Estimated by a model fitted to DFT

{"compound": "monoclinic HfO2", "space_group": "P21/c", "system": "O at an interstitial site next to Li on the Hf sublattice", "method": "estimated HSE06", "remark": "shallow levels aren't counted", "-3/-5 level relative to the VBM [eV]": 3.23}